A fitted model's guesses for materials that may not exist

orthorhombic SrBi2Ta2O9 (110)/cubic InSb (111)A interface | ML-r2SCAN+rVV10 (remark: this method failed a lab check) | work of separation 0.72 J m⁻²
orthorhombic Zn2SnO4 (011) [spinel (111)]/hexagonal AlN (10-10) interface | ML-r2SCAN+rVV10 (remark: this method failed a lab check) | work of separation 2.59 J m⁻²
Fd-3m Si(100) on Fm-3m TiN(100) | ML-r2SCAN+rVV10 (remark: this method failed a lab check) | work of separation 1.55 J m⁻²
orthorhombic Bi2GeO5 (110)/trigonal SiO2 (10-10) interface | ML-r2SCAN+rVV10 (remark: this method failed a lab check) | work of separation 2.54 J m⁻²
C2/c Cu6Sn5(110) on Pm-3m YMg(111), fit 2 | ML-r2SCAN+rVV10 (remark: this method failed a lab check) | work of separation 2.85 J m⁻²
Pm-3m SrTiO3(100) on P21/c TaON(111), fit 2 | ML-r2SCAN+rVV10 (remark: this method failed a lab check) | work of separation 1.64 J m⁻²
cubic LaTe (100)/hexagonal MoTe2 (0001) interface | ML-r2SCAN+rVV10 (remark: this method failed a lab check) | work of separation 0.66 J m⁻²
β-In2S3 (001)/cubic CdS (100) interface | ML-r2SCAN+rVV10 (remark: this method failed a lab check) | work of separation 0.98 J m⁻²